Estimates for ideal, clean interfaces

Crystal, Theory, Remark, Work per unit area to separate the interface into two free surfaces [J m-2]
rhombohedral Y₂C(0001) on top of pyrite-type PtAs₂(100), estimated r2SCAN+rVV10, this method failed a lab check: work of separation, 3.1
NaCl-type ThGe(100) on top of PbFCl-type CaHBr(001), estimated r2SCAN+rVV10, this method failed a lab check: work of separation, 0.3
β-W(111) on top of 413 MAX phase AlTi₄N₃(0001), estimated r2SCAN+rVV10, -, 5.2
NiAs-type RhTe(10-10) on top of palmierite-type Ba₃P₂O₈(0001), estimated r2SCAN+rVV10, this method failed a lab check: work of separation, 0.3